Estimated by a model fitted to DFT

According to ML-predicted HSE06, W atom at an interstitial site carrying total charge +2 in zinc-blende CdTe has a hopping barrier for long-range diffusion of 0.99 eV. According to ML-r2SCAN, La interstitial carrying total charge +3 in ZrO2 [P42/nmc] (tetragonal) has a migration barrier of 2.4 eV. According to ML-predicted HSE06, P on interstitial sites in charge state 0 in SiC [P63mc] (4H) has a migration enthalpy of 1.65 eV. According to ML-predicted DFT-r2SCAN, migration of the vanadium interstitial in TiO2 [I4_1/amd, No. 141] (anatase, charge state +2) has a migration barrier of 1.23 eV. At the ML-estimated r2SCAN level, the +1 state of interstitial Cu in orthorhombic YF3 shows a diffusion barrier of 1.1 eV. At the surrogate r2SCAN level, vacancy-mediated Zr_Al (V_Al partner) carrying total charge -2 in AlAs (zinc-blende) shows a diffusion barrier of 1.98 eV. According to ML-estimated HSE06, the interstitial Ga atom, q = +3 in ZnSe (zinc-blende) has a migration enthalpy of 1.25 eV. At the ML-r2SCAN level, interstitially diffusing Ti [+1] in wurtzite GaN shows a migration enthalpy of 1.85 eV. At the surrogate r2SCAN level, the Ti interstitial in the 0 charge state in HfO2 (polar orthorhombic) shows a kinetic barrier to long-range diffusion of 2.01 eV. According to surrogate HSE06, Sc on interstitial sites in the +3 charge state in ZrSiO4 [I41/amd] (zircon-type) has a migration enthalpy of 0.64 eV. At the ML-r2SCAN level, Be_i carrying total charge 0 in C [Fd-3m] (diamond-cubic) shows a migration barrier of 1.44 eV. At the ML-predicted r2SCAN level, the interstitial Fe atom, q = +2 in Ge [Fd-3m] (diamond-cubic) shows a migration barrier of 0.42 eV. According to ML-estimated r2SCAN, Sb on interstitial sites in the +2 charge state in zinc-blende GaP has a diffusion barrier of 1.31 eV. According to ML-estimated HSE06, interstitial vanadium diffusion in LaAlO3 (lanthanum aluminate) [R-3c, No. 167] (rhombohedral, triply positive) has a migration barrier of 2.09 eV. At the surrogate r2SCAN level, the C interstitial [+2] in GeO2 (rutile) shows a rate-limiting migration barrier of 1.5 eV. According to estimated r2SCAN, the +1 state of the interstitial Ti atom in ZnS [F-43m] (zinc-blende) has a migration barrier of 1.3 eV.